The ML-estimated fusion temperature of Ce26Ru8Tb9 is roughly 885 kelvin.
In contrast, AlP2I9 has an ML-estimated fusion temperature of 340 K.
Update: RbBaF3 ML-estimated melting temperature is 1206 K.
If I recall correctly, YbBi has an ML-estimated melting point of 1532 K.